Output of a DFT surrogate for materials that may not exist (not first-principles results)

At the ML-r2SCAN level, cubic Ga₂Ir₃Se [P4₁32] shows a states at Fermi level with spin-orbit coupling of 0.41 per eV per atom. According to ML-r2SCAN, tetragonal GaVRh₂ [I4/mmm] has a states at Fermi level with spin-orbit coupling of 0.45 per eV per atom.